Source of all values: a machine-learned model estimating the named method's output, not calculations or measurements. Some random noise has been added.

For a defect pair in SiC (P63mc) with a single Pt atom replacing Si next to an empty C lattice site, the ML-estimated HSE06 binding energy (separated minus paired, all defects neutral) is 5.94 eV.
In this work, the neutral-pair binding energy for the 1NN complex of an interstitial Au atom with P occupying one N site in AlN (P63mc) at the ML-estimated HSE06 level is 0.9 eV.
Next is a complex of one vanadium atom in place of a host Sc atom and substitutional Na on the Sc site at nearest-neighbour separation in Sc2O3, where ML-estimated HSE06 puts the pair binding energy (energy of the isolated neutral defects minus that of the neutral pair) at 5.9 eV.
Note that the ML-estimated HSE06 binding energy (cost of moving the two defects far apart, all species neutral) for monolayer WSe2 with N on the Se sublattice sitting right next to substitutional N on the Se site is about 0.9 eV.
Turning to a single Ti adatom with Al on the Te sublattice as its nearest neighbour in monolayer MoTe2, the ML-estimated HSE06 neutral complex binding energy amounts to 0.9 eV.
For the nearest-neighbour configuration of one P atom in place of a host As atom and the Sb_Ga substitutional defect in zinc-blende GaAs, we find the ML-estimated HSE06 binding energy (separated minus paired, all defects neutral) to be 0.7 eV.
Entry for In on the Sc sublattice immediately neighbouring a single Pt atom replacing Sc in Sc2O3 (Ia-3): ML-estimated HSE06 binding energy (separated minus paired, all defects neutral) = about 0.5 eV.
Question: For an adsorbed Ni atom next to the Te-on-Se substitution in monolayer WSe2, what is the neutral-pair binding energy in ML-estimated HSE06? Answer: 0.72 eV.
The ML-estimated HSE06 number for the pairing energy (isolated neutral defects minus neutral pair, positive if bound) of a defect pair in monolayer MoS2 with an extra S atom on the monolayer next to the Mn adatom is 3.2 eV.
Checked the ML-estimated HSE06 pair dissociation energy (energy needed to split the neutral pair into isolated neutral defects) for the first-neighbour pair formed by Li at a site normally held by Cu and the Li interstitial in cuprite Cu2O and got 1.4 eV.
